Values estimated by a neural network (not simulated directly)

Calculations on Ba2NiRe3Al4 (P-4m2) with ML-DFT (r2SCAN) yield a R(450 nm) of 51 %. With ML-DFT (r2SCAN), we obtain for SrLaFe₂Ge₂ (No. 99) a R(450 nm) of 42 %. Calculations on Hf₄Al₉Ga₂Co (No. 187) with ML-DFT (r2SCAN) yield a R(450 nm) of 54 %. Calculations on Ba8PtAg2Au (P2/m) with ML-DFT (r2SCAN) yield a R(450 nm) of 41 %. With ML-DFT (r2SCAN), we obtain for PdAuSb (No. 216) a R(450 nm) of 45 %. With ML-DFT (r2SCAN), we obtain for Sr2PtIr (Amm2) a R(450 nm) of 41 %. Calculations on Dy2Pd2Ga (C2/c) with ML-DFT (r2SCAN) yield a R(450 nm) of 45 %. With ML-DFT (r2SCAN), we obtain for Pd₈Be₂Bi (No. 155) a R(450 nm) of 54 %. With ML-DFT (r2SCAN), we obtain for Mo₄Cr (No. 87) a R(450 nm) of 59 %. With ML-DFT (r2SCAN), we obtain for MoV₄Ni₆ (No. 65) a R(450 nm) of 60 %. Calculations on SrAl2Zn5 (Immm) with ML-DFT (r2SCAN) yield a R(450 nm) of 65 %. With ML-DFT (r2SCAN), we obtain for Ca₂InSn₂ (No. 12) a R(450 nm) of 56 %. Calculations on Y₄Hf₃Zn (No. 123) with ML-DFT (r2SCAN) yield a R(450 nm) of 48 %. Calculations on Hf2AlN (P63/mmc) with ML-DFT (r2SCAN) yield a R(450 nm) of 50 %. Calculations on Mn₁₁Sn₈Mo₂Pd₄ (No. 227) with ML-DFT (r2SCAN) yield a R(450 nm) of 50 %. Calculations on Sc₃NiPdAuZn₃ (No. 174) with ML-DFT (r2SCAN) yield a R(450 nm) of 55 %. Calculations on PmY₆Zr₃USn₁₅Rh₉ (No. 189) with ML-DFT (r2SCAN) yield a R(450 nm) of 48 %. Calculations on Nb₂CoAu (No. 123) with ML-DFT (r2SCAN) yield a R(450 nm) of 54 %. With ML-DFT (r2SCAN), we obtain for LaAuZn₂ (No. 63) a R(450 nm) of 59 %. Calculations on Ti2PtAu (P4/mmm) with ML-DFT (r2SCAN) yield a R(450 nm) of 46 %. Calculations on Ca15Si (P-6m2) with ML-DFT (r2SCAN) yield a R(450 nm) of 56 %. Calculations on Mg3Ag2Ga4Al2 (P-3m1) with ML-DFT (r2SCAN) yield a R(450 nm) of 74 %. With ML-DFT (r2SCAN), we obtain for Hf5In6Sn4 (P63mc) a R(450 nm) of 56 %. Calculations on Zr₃Ge₂Al (No. 87) with ML-DFT (r2SCAN) yield a R(450 nm) of 46 %. Calculations on Zn₂PtGa (No. 11) with ML-DFT (r2SCAN) yield a R(450 nm) of 55 %. Calculations on Ba2OSn3 (Pmm2) with ML-DFT (r2SCAN) yield a R(450 nm) of 41 %. Calculations on Sc₄Pt₃Zr (No. 123) with ML-DFT (r2SCAN) yield a R(450 nm) of 34 %. Calculations on Rh5IrGa6 (Immm) with ML-DFT (r2SCAN) yield a R(450 nm) of 46 %. Calculations on Ni2Mg3 (P4/nmm) with ML-DFT (r2SCAN) yield a R(450 nm) of 55 %. Calculations on Sr₄Al₇Cu₅Sn₂ (No. 64) with ML-DFT (r2SCAN) yield a R(450 nm) of 55 %. Calculations on Bi3S4 (C2/m) with ML-r2SCAN+rVV10 yield a R(450 nm) of 46 %. Calculations on Ho₄Mn₅Co₉ (No. 12) with ML-DFT (r2SCAN) yield a R(450 nm) of 54 %.